Values estimated by a neural network for materials that may not exist (not first-principles results):

Calculations on Y3Zn3W2 (Cmcm) with ML-DFT (r2SCAN) yield an abs. cross section per particle volume (small sphere in water, 700–1350 nm) of 5.03 μm²/μm³.
Calculations on monoclinic Ti₆Nb₃Ga₁₇Ge₉ (Cm) with ML-DFT (r2SCAN) yield an atomic volume of 16.3 Å3/atom.
Calculations on orthorhombic AgZn₄Cu (Cmme) with ML-DFT (r2SCAN) yield a Young's modulus of elasticity of 98 GPa.
Calculations on Sn4TeO7 (F-43m) with ML-DD-r2SCANH with spin-orbit coupling yield a difference between the lowest direct and fundamental band gaps (E_dir − Eg) in DD-r2SCANH of 0.040 eV.
With ML-r2SCAN+rVV10 and r2SCAN, we obtain for rhombohedral Ba₄TeS₃ (R-3m) a highest polar longitudinal optical phonon frequency of 244 cm⁻¹.
Calculations on ScTi3N5 (P-1) with ML-r2SCAN shifted to the HSE06 gap yield a lowest photon energy with direct absorption coefficient α_dir ≥ 1 μm⁻¹ of 1.65 eV.
Calculations on monoclinic LaScHf₂O₇ (C2) with ML-DFT (r2SCAN) yield a maximum thin-film energy harvesting figure of merit of 7.59 GPa.
With ML-r2SCAN+rVV10, we obtain for tetragonal Sn₂Sc₂S₅ (I-4) a net magnetic moment μ of 0.000 Bohr magnetons per atom.
Calculations on trigonal RbLiPtCl₆ (P312) with ML-r2SCAN+SOC yield a magnitude of the conduction-band spin splitting of 22.5 meV.
With ML-DFT (r2SCAN), we obtain for hexagonal Zr₄ScGeC₂ (P-6m2) a ratio of bulk to shear moduli (K/G) of 1.70.
Calculations on tellurium on the indium site in tetragonal GeInTe₂ (I-42d) (Δμ at the growth limit of lowest defect ΔHf) with ML-r2SCAN+rVV10 with HSE06 band edges (remark: further charges may be stable) yield a defect formation energy at the valence band maximum (q = +1) of 0.82 eV.
Calculations on tetragonal Ti₆Fe₂SnMo (P4/mmm) with ML-DFT (r2SCAN) yield an imaginary part of the relative permittivity at 633 nm of 26.6.